Output of a DFT surrogate (not simulated directly).

Calculations on 63.9Al2O3–26.2HfO2–9.8SrO glass (mol%) with ML-r²SCAN+rVV10 (remark: a learned potential made the glass) yield a density (d) of 4.50 g/cm³.